According to ML-DFT (r2SCAN), amorphous Si76Y14Ca10 oxide (remark: a learned potential made the glass) has a static dielectric constant of 6.29.
At the ML-DFT (r2SCAN) level, melt-quenched amorphous Nb0.44Si0.38Bi0.18O2.13 (remark: a learned potential made the glass) shows a static dielectric constant of 13.3.
At the ML-DFT (r2SCAN) level, melt-quenched amorphous Hf0.63Si0.3Al0.07O1.96 (remark: a learned potential made the glass) shows a static dielectric constant of 12.3.
According to ML-DFT (r2SCAN), amorphous Ti64La26Nb10 oxide (remark: a learned potential made the glass) has a static dielectric constant of 28.1.
At the ML-DFT (r2SCAN) level, melt-quenched amorphous Nb0.58Ta0.21Ti0.12Lu0.09O2.35 (remark: a learned potential made the glass) shows a static dielectric constant of 21.5.
At the ML-DFT (r2SCAN) level, melt-quenched amorphous In0.58Sn0.26Si0.16O1.71 (remark: a learned potential made the glass) shows a static dielectric constant of 13.8.
At the ML-DFT (r2SCAN) level, amorphous Ta95La5 oxynitride with 33% N (remark: a learned potential made the glass) shows a static dielectric constant of 24.1.
According to ML-DFT (r2SCAN), melt-quenched amorphous Si-B (36 at.% B, balance Si, 2.380 g/cc) (remark: a learned potential made the glass) has a static dielectric constant of 20.5.
At the ML-DFT (r2SCAN) level, melt-quenched amorphous Al0.66P0.21Si0.13O1.77 (remark: a learned potential made the glass) shows a static dielectric constant of 6.21.
At the ML-DFT (r2SCAN) level, amorphous Sb51Al32Ga17 oxide (remark: a learned potential made the glass) shows a static dielectric constant of 12.2.
At the ML-DFT (r2SCAN) level, melt-quenched amorphous Hf0.58Ti0.42O2 (remark: a learned potential made the glass) shows a static dielectric constant of 22.8.
According to ML-DFT (r2SCAN), melt-quenched amorphous Hf0.83Si0.14Al0.03O1.98 (remark: a learned potential made the glass) has a static dielectric constant of 16.1.
At the ML-DFT (r2SCAN) level, amorphous As20Sb13Ag6Se61 (remark: a learned potential made the glass) shows a static dielectric constant of 17.9.
According to ML-DFT (r2SCAN), amorphous Sn66In23Ir11 oxide (remark: a learned potential made the glass) has a static dielectric constant of 15.2.
According to ML-DFT (r2SCAN), amorphous Cu49Al22Nb17Hf12 oxide (remark: a learned potential made the glass) has a static dielectric constant of 15.4.
According to ML-DFT (r2SCAN), amorphous Zn64In22Ga14 oxide (remark: a learned potential made the glass) has a static dielectric constant of 13.3.